Machine-learning estimates, not calculations

estimated r2SCAN+rVV10 run on P4/mbm Mo3B2(201) on Imm2 Cu2GeTe3(010) finished: work of separation = 2.2 J/m²
estimated r2SCAN+rVV10 run on P-6m2 TaN(10-10) on P-3m1 Ba3MgNb2O9(01-11) (remark: this method failed a lab check: work of separation) finished: work of separation = 1.8 J/m²